Approximate values: calculated results with some random noise added.

Turning to the (Sc_{Hf}–Ga_{Hf}) defect complex in HZO (HfZrO4) (Pc, ordered arrangement of the alloy atoms), the approximate hybrid DFT (HSE06) metastable transition level above valence band (-1/-2) amounts to about 1.39 eV.
Based on approximate hybrid DFT (HSE06), the metastable transition level above valence band (-1/-2) for the (La_{Zr}–Al_{Zr}) defect complex in monoclinic zirconia (P2_1/c) is estimated at about 1.28 eV.
Evaluating the metastable transition level above valence band (0/-1) for the (O_{i}–O_{i}) defect complex in IGZO (InGaZnO4) (P2/m, ordered arrangement of the alloy atoms) with approximate hybrid DFT (HSE06) gives 2.51 eV.
The approximate hybrid DFT (HSE06) number for the metastable transition level above valence band (0/-1) of the (V_{O}–Na_{Zn}) defect complex in wurtzite zinc oxide is 1.21 eV.
Estimated metastable transition level above valence band (+2/+1) for the (O_{P}–Be_{In}) defect complex in cubic indium phosphide (F-43m) (approximate DFT (r2SCAN)): about 0.3 eV.
For the (Li_{i}–Hf_{Si}) defect complex in α-quartz silica (remark: the host may rearrange around Hf_Si–Li_i(-1)), we find the approximate hybrid DFT (HSE06) metastable transition level above valence band (0/-1) to be about 5.60 eV.
The predicted metastable transition level above valence band (0/-1) for C on O's site next to Ge on Zr's site in monoclinic ZrO2 (P21/c), using approximate hybrid DFT (HSE06), is about 3.89 eV.
Density functional theory with approximate DFT (r2SCAN) puts the metastable transition level above valence band (+3/+2) for the (Sc_{Zr}–C_{O}) defect complex in m-zirconia (remark: C_O–Sc_Zr(+3) has rearranged away from the named sites) at about 2.56 eV.
Q: What is the approximate DFT (r2SCAN) metastable transition level above valence band (+2/+1) for the (N_{O}–Mg_{Ga}) defect complex in monoclinic gallium oxide (remark: Mg_Ga–N_O(+1) is lower with its parts further apart; Mg_Ga–N_O(+1) has rearranged away from the named sites; the host may rearrange around Mg_Ga–N_O(+1))? A: 0.50 eV.
In this work, the metastable transition level above valence band (+1/0) for the (Ga_{Al}–F_{O}) defect complex in α-alumina (R-3c) at the approximate DFT (r2SCAN) level is 6.32 eV.
For the (N_{O}–C_{O}) defect complex in m-hafnium oxide (remark: a level of C_O–N_O may be missing), the metastable transition level above valence band (-1/-2) at the approximate DFT (r2SCAN) level of theory is about 3.25 eV.
When the (P_{Si}–P_{Si}) defect complex in beta-silicon nitride is treated with approximate DFT (r2SCAN), the metastable transition level above valence band (-1/-2) is 3.43 eV.
This section concerns the (Sc_{Zr}–Cl_{O}) defect complex in m-zirconia, whose metastable transition level above valence band (+3/+2) in approximate hybrid DFT (HSE06) is 0.37 eV.
The approximate hybrid DFT (HSE06) result for the metastable transition level above valence band (+1/0) of N on O's site next to interstitial H in hexagonal La2O3 (P-3m1) is about 1.32 eV.
Within the approximate DFT (r2SCAN) approximation, the metastable transition level above valence band (+1/0) for the (H_{i}–Mg_{Hf}) defect complex in monoclinic hafnium oxide (P2_1/c) (remark: the host may rearrange around Mg_Hf–H_i(+1)) takes the value 0.39 eV.
